Estimates, from a fitted model

For each compound: ML-estimated thermal conductivity [W/m·K]; ML-estimated highest phonon frequency [meV]
cubic Be0.06Cd0.94Te (F-43m) = 2.5, 36.9
TbZn3 = 21, 25.1
Rb2Sn(AsSe3)2 = 0.67, 33.9
Tm2MgTe4 = 1.5, 26.0
PrAlS3 = 1.4, 55.2
Ag2Se4MoO12 = 1.0, 117
Sc0.28Al0.72N = 11, 97.9
CuCl2O8 = 2.1, 171
DyPtSb = 3.2, 19.9
K4PbCl6 = 0.69, 25.1
KCdSeH4O6F = 1.0, 301
Nd1.4Ca3.6Ge4 = 4.6, 30.6
K2CuCl3.38Br0.62 = 1.0, 40.7
Zn0.75Ni0.25Se = 2.3, 30.3
AlGeTe3 = 1.1, 47.9
KTmW2O8 = 2.9, 116
KZn4As3 = 1.7, 28.1
trigonal K3Bi2I6Br3 (P-3m1) = 0.27, 21.6
Dy6Cl3O7F = 2.5, 79.7
Mg2Ge0.84Si0.16 = 4.0, 34.0
YbFe6S8 = 2.5, 49.3
K2TiMoS6 = 1.0, 61.5
TaZn2Pt2O2F13 = 1.3, 101
CaAsF7 = 2.2, 89.8